Machine-learning estimates, not calculations

ML-estimated r2SCAN+rVV10 gives TaSe3 (001) (P21/m)/Pt3Si (11-1) (C2/m) a work of separation of 1.32 J/m².